Estimated by a model fitted to DFT

Task: estimate the ML-predicted r2SCAN+rVV10 result for Ir(001) on B-ended Mo2B(001) (CuAl2 structure) (remark: this method has passed no lab check, and failed one on pairs that react).
Answer: work of interfacial separation per unit area 5.52 J m⁻²

Task: estimate the ML-predicted r2SCAN+rVV10 result for IrSi(011) [Pnma] with a PtSi(011) [Pnma] overlayer.
Answer: interface separation energy 3.71 J m⁻²

Q: What does ML-predicted r2SCAN+rVV10 give for V(110) on rhenium diboride-structured ReB2(10−10) (remark: this method has passed no lab check, and failed one on pairs that react)?
A: The work of interfacial separation per unit area is 6.39 J m⁻².

Q: What does ML-predicted r2SCAN+rVV10 give for Sc2Se3(001) [Fddd] with a PtSn2(110) [Fm-3m] overlayer (remark: this method failed a lab check: work of separation)?
A: The interface separation energy is 0.61 J m⁻².

Q: What does ML-predicted r2SCAN+rVV10 give for Si(110) [Fd-3m] with a GeSb2Te4(0001) [R-3m] overlayer?
A: The interface separation energy is 0.74 J m⁻².

Task: estimate the ML-predicted r2SCAN+rVV10 result for PdSi(011) [Pnma] with a MnGa(001) [P4/mmm] overlayer.
Answer: interface separation energy 3.05 J m⁻²

Q: What does ML-predicted r2SCAN+rVV10 give for SrS(100) [Fm-3m] with a SrZrO3(110) [Pm-3m] overlayer?
A: The interface separation energy is 0.68 J m⁻².

Q: What does ML-predicted r2SCAN+rVV10 give for Au(111) on SiC(10−10) (4H type) (remark: this method failed its lab check)?
A: The work of interfacial separation per unit area is 2.53 J m⁻².

Task: estimate the ML-predicted r2SCAN+rVV10 result for Fm-3m Ir(110) on Pnma Ni2Ge(100).
Answer: interface separation energy 4.66 J m⁻²

Q: What does ML-predicted r2SCAN+rVV10 give for Pm-3m NiAl(110) on Pa-3 CoS2(100)?
A: The interface separation energy is 1.63 J m⁻².

Q: What does ML-predicted r2SCAN+rVV10 give for HfO2(10-1) [P21/c] with a PrH2(111) [Fm-3m] overlayer (remark: this method failed a lab check: work of separation)?
A: The interface separation energy is 1.4 J m⁻².

Q: What does ML-predicted r2SCAN+rVV10 give for BaF2(110) [Fm-3m] with a ZnGeP2(110) [I-42d] overlayer?
A: The interface separation energy is 0.29 J m⁻².